Estimates, from a fitted model

Hf<sub>2</sub>SN<sub>2</sub> is associated with an ML-estimated band gap E_g of 3.25 eV.